Task: estimate the ML-r2SCAN + SOC result for CsRbAl$_2$Cl$_8$ [R$\bar{3}$, no. 148].
Answer: conduction band spin-splitting energy 0.0 meV